Surrogate-model predictions

α-quartz SiO2 [P3221], C–Mg defect pair (C_i–Mg_Si) by ML-estimated HSE06 -> complex binding energy (Mg_Si⁰ + C_i⁺² -> (Mg_Si-C_i)⁺², energy cost of separating the pair) 3.88 eV
β-Ga2O3, V_O-mediated Se_O diffusion, +2 charge state by ML-r²SCAN -> migration barrier 2.29 eV
zinc-blende Si0.5Ge0.5, vacancy–Bi defect pair (V_Ge–Bi_Ge), ordered alloy phase by ML-predicted HSE06 -> complex binding energy (Bi_Ge⁺¹ + V_Ge⁻¹ -> (Bi_Ge-V_Ge)⁰, energy cost of separating the pair) 0.81 eV
zincite (ZnO), C–Ag defect pair (C_i–Ag_Zn) by estimated HSE06 (remark: shallow levels aren't counted) -> (0/-1) CTL above the VBM 2.43 eV
ordered Hf0.5Zr0.5O2 [Pc], W–Ti defect pair (W_Hf–Ti_Hf), ordered alloy phase by ML-HSE06 (remark: shallow levels aren't counted) -> (0/-1) CTL below the CBM 1.83 eV
4H-SiC, C–Ti defect pair (C_i–Ti_Si) by ML-estimated HSE06 (remark: shallow levels aren't counted) -> (-1/-2) CTL above the VBM 2.74 eV
zinc-blende GaAs [F-43m], Cl on As's site next to Li on Ga's site by surrogate HSE06 -> complex binding energy (Cl_As⁺² + Li_Ga⁻² -> (Cl_As-Li_Ga)⁰, energy cost of separating the pair) 2.01 eV
ferroelectric orthorhombic HfO2, Sc–Ca defect pair (Sc_Hf–Ca_Hf) by ML-predicted HSE06 -> complex binding energy (Fermi level at the conduction band minimum, energy cost of separating the pair) -0.28 eV
romarchite (SnO), H–Hf defect pair (H_i–Hf_Sn) by surrogate HSE06 -> complex binding energy (Hf_Sn⁰ + H_i⁺¹ -> (Hf_Sn-H_i)⁺¹, energy cost of separating the pair) 0.15 eV
2H-AlN, Fe–Ga defect pair (Fe_i–Ga_Al) by surrogate HSE06 (remark: shallow levels aren't counted) -> (+3/+2) CTL below the CBM 5.34 eV
wurtzite GaN [P63mc], As on N's site next to Y on Ga's site by surrogate HSE06 -> complex binding energy (neutral defects, energy cost of separating the pair) -0.37 eV
monoclinic ZrO2, W–C defect pair (W_Zr–C_O) by estimated HSE06 -> complex binding energy (C_O⁺⁴ + W_Zr⁺² -> (C_O-W_Zr)⁺⁶, energy cost of separating the pair) -0.52 eV
cubic CaF2, Y–In defect pair (Y_Ca–In_Ca) by ML-estimated HSE06 (remark: shallow levels aren't counted) -> (0/-2) CTL above the VBM 9.14 eV
bixbyite In2O3 [Ia-3], Br on O's site next to N on O's site by estimated HSE06 -> complex binding energy (Br_O⁺¹ + N_O⁺³ -> (Br_O-N_O)⁺⁴, energy cost of separating the pair) -0.91 eV
diamond-cubic Si, V_Si-mediated Na_Si diffusion, +1 charge state by ML-predicted r²SCAN -> migration barrier 2.02 eV
GeO2 [P42/mnm], Pd migration by the interstitial mechanism, rutile, charge 0 by ML-HSE06 -> migration barrier 0.35 eV
rock-salt MgO, Sn–Cd defect pair (Sn_Mg–Cd_Mg) by ML-predicted HSE06 -> complex binding energy (Cd_Mg⁰ + Sn_Mg⁰ -> (Cd_Mg-Sn_Mg)⁰, energy cost of separating the pair) 0.18 eV
β-Si3N4, P–As defect pair (P_N–As_Si) by ML-HSE06 (remark: shallow levels aren't counted) -> (+1/-1) CTL above the VBM 3.24 eV
diamond-cubic Ge [Fd-3m], Sn–Mg defect pair (Sn_Ge–Mg_Ge) by surrogate HSE06 -> complex binding energy (Mg_Ge⁻² + Sn_Ge⁰ -> (Mg_Ge-Sn_Ge)⁻², energy cost of separating the pair) -0.1 eV
ceria (CeO2) [Fm-3m], Ge on Ce's site next to interstitial N by estimated HSE06 -> complex binding energy (Ge_Ce⁰ + N_i⁺² -> (Ge_Ce-N_i)⁺², energy cost of separating the pair) 1.16 eV
rutile TiO2 [P42/mnm], F on O's site next to interstitial Ni by ML-HSE06 (remark: shallow levels aren't counted) -> (+3/+2) CTL above the VBM 1.74 eV
zinc-blende AlAs [F-43m], interstitial Cl next to interstitial Li by estimated HSE06 -> complex binding energy (neutral defects, energy cost of separating the pair) 1.76 eV
θ-Al2O3, V_Al-mediated W_Al diffusion, -2 charge state by ML-estimated r²SCAN -> migration barrier 2.89 eV
C [Fd-3m], C–Pt defect pair (C_i–Pt_C) by surrogate HSE06 (remark: shallow levels aren't counted) -> (+1/0) CTL above the VBM 1.18 eV
bixbyite Y2O3, Ti hopping between interstitial positions, +3 charge state by ML-estimated r²SCAN -> migration barrier 1.8 eV
zinc-blende InP [F-43m], Te on P's site next to interstitial Cu by ML-HSE06 -> complex binding energy (Fermi level at the valence band maximum, energy cost of separating the pair) -0.3 eV
bulk 2H-WSe2, B hopping between interstitial positions, +1 charge state by ML-HSE06 -> migration barrier 1.12 eV
hexagonal BN, Cr–C defect pair (Cr_i–C_N) by ML-predicted HSE06 (remark: shallow levels aren't counted) -> (+1/0) CTL above the VBM 3.27 eV
wurtzite BeO, C–P defect pair (C_i–P_O) by estimated HSE06 -> complex binding energy (Fermi level at the valence band maximum, energy cost of separating the pair) -3.22 eV
rhombohedral LaAlO3, vanadium interstitial complexed with the K interstitial by ML-predicted HSE06 (remark: shallow levels aren't counted) -> (+2/+1) CTL above the VBM 4.17 eV
zinc-blende GaP [F-43m], Cr–Sn defect pair (Cr_i–Sn_Ga) by ML-estimated HSE06 (remark: shallow levels aren't counted) -> (+2/+1) CTL below the CBM 1.33 eV
zinc-blende ZnS [F-43m], Y on Zn's site next to Zr on Zn's site by surrogate HSE06 (remark: shallow levels aren't counted) -> (+1/0) CTL above the VBM 3.11 eV